Estimated by a model fitted to DFT

estimated r²SCAN+rVV10 gives a film of tetragonal CuInSe$_{2}$(101) on tetragonal ThOS(001) an interfacial work of separation of 0.3 J/m2. estimated r²SCAN+rVV10 gives a film of monoclinic ZrTe$_{3}$(001) on cubic CdTe(110) (remark: this method failed a lab check: work of separation) an interfacial work of separation of 0.2 J/m2. estimated r²SCAN+rVV10 gives a film of cubic CdSe(100) on cubic RbMnF$_{3}$(100) an interfacial work of separation of 0.7 J/m2. estimated r²SCAN+rVV10 predicts that a film of monoclinic Nb$_{2}$Se(001) on face-centered cubic Ni(111) has an interfacial work of separation of 2.5 J/m2.